ML estimates for known or invented materials (not calculations):

Within ML-r2SCAN with HSE06 band edges, the V3Pt/AlN(0001) interface (remark: this method failed a lab check) is found to have a ΦBp of 3.07 eV.
the Mo/c-BN(110) interface was studied in ML-r2SCAN with HSE06 band edges (remark: this method failed a lab check), where its ΦBp equals 2.70 eV.
Within ML-r2SCAN with HSE06 band edges, the Ti3Cu4/ZnO(0001) interface (remark: this method failed a lab check) is found to have a ΦBp of 3.17 eV.
YB12 on O-terminated diamond(001) was studied in ML-r2SCAN with HSE06 band edges (remark: this method failed a lab check), where its ΦBp equals 2.07 eV.
Within ML-r2SCAN with HSE06 band edges, the TaB2/AlN(000-1) interface (remark: this method failed a lab check) is found to have a ΦBp of 3.68 eV.
the RhTe2/Ge(111) interface was studied in ML-r2SCAN with HSE06 band edges (remark: this method failed a lab check), where its ΦBp equals 0.02 eV.
the ScPd/Si(111) interface, with Cl segregation was studied in ML-r2SCAN with HSE06 band edges (remark: this method failed a lab check), where its ΦBp equals 0.80 eV.
Within ML-r2SCAN with HSE06 band edges, TiCu on InAlAs2(001) (remark: this method failed a lab check) is found to have a ΦBp of 0.89 eV.
Within ML-r2SCAN with HSE06 band edges, the NbPt2/F-terminated diamond(001) interface (remark: this method failed a lab check) is found to have a ΦBp of 4.12 eV.
Within ML-r2SCAN with HSE06 band edges, the Mo2N/4H-SiC(0001) interface (remark: this method failed a lab check) is found to have a ΦBp of 1.75 eV.
the LaSn3/6H-SiC(0001) interface was studied in ML-r2SCAN with HSE06 band edges (remark: this method failed a lab check), where its ΦBp equals 1.91 eV.
Within ML-r2SCAN with HSE06 band edges, the V3Ir/c-BN(001) interface (remark: this method failed a lab check) is found to have a ΦBp of 2.55 eV.
Within ML-r2SCAN with HSE06 band edges, the Pt3Si/AlGaAs2(110) interface (remark: this method failed a lab check) is found to have a ΦBp of 0.80 eV.
V3Pd on AlP(001) was studied in ML-r2SCAN with HSE06 band edges (remark: this method failed a lab check), where its ΦBp equals 1.61 eV.
Within ML-r2SCAN with HSE06 band edges, Zr2Rh on AlGaAs2(001) (remark: this method failed a lab check) is found to have a ΦBp of 1.01 eV.
Within ML-r2SCAN with HSE06 band edges, the Zr5Ge3/AlGaN2(10-10) interface (remark: this method failed a lab check) is found to have a ΦBp of 2.56 eV.